Machine-learning estimates for known or invented materials (not simulated directly).

When Ge in dilute solid solution in Ru (ruthenium metal) (P63/mmc, #194) is calculated with ML-DFT (r2SCAN), the solution enthalpy referenced to the pure solute element is 0.22 eV.
When Ag in dilute solid solution in bismuth-II is calculated with ML-r2SCAN+rVV10, the solution enthalpy referenced to the pure solute element is 0.72 eV.
We ran ML-DFT (r2SCAN) on Si in dilute solid solution in beta-hafnium and found that its solution enthalpy referenced to the pure solute element is -0.58 eV.
We ran ML-DFT (r2SCAN) on a dilute Ga solute in Au (Fm-3m) and found that its solution enthalpy referenced to the pure solute element is -0.22 eV.